Approximate values from a learned model for known or invented materials (not first-principles results):

According to ML-r2SCAN+rVV10, Cr (110) on top of ZnTiO$_{3}$ (0001) (remark: this method failed a lab check) has a W$_{sep}$ of 1.5 J/m2.
According to ML-r2SCAN+rVV10, TiAl(101) on AlN(11−20) (wurtzite structure) (remark: this method failed a lab check) has a W$_{sep}$ of 2.3 J/m2.
At the ML-r2SCAN+rVV10 level, Tl(0001) on RuO2(100) (rutile structure) (remark: this method failed a lab check) shows a W$_{sep}$ of 1.3 J/m2.
At the ML-r2SCAN+rVV10 level, Bi(0001) on Li2O(111) (antifluorite structure) (remark: this method failed a lab check) shows a W$_{sep}$ of 0.3 J/m2.